A fitted model's guesses for known or invented materials (not first-principles results)

Mg2BrCl3 in R-3m, Ba substitutional on Mg | ML-HSE06 hybrid DFT (remark: further charges may be stable) | (+/0) charge transition level above the VBM: 0.8 eV